Learned estimates of DFT results for materials that may not exist (not first-principles results)

In2Cd3S6 (space group R3) / ML-DFT-r2SCAN / shear modulus μ 15 GPa
bcc wolfram, single gallium impurity atom / ML-DFT-r2SCAN / E_sol relative to the pure solute element 0.7 eV
cubic GaAs(111)A with a cubic Si(100) overlayer, coincidence cell 2 / ML-r2SCAN+rVV10 (remark: this method failed a lab check) / work of separation W_sep 1.9 J m⁻²
GeSi7 (space group P-43m), P on Ge's site / ML-r2SCAN with HSE06 band edges (remark: further charges may be stable) / (1+/0) thermodynamic transition level above the valence band edge 0.9 eV